Machine-learning estimates, not calculations

4H-silicon carbide, chlorine–sodium complex (Cl_C–Na_i); surrogate HSE (remark: shallow levels aren't counted); transition level above valence band (+1/0): 2.27 eV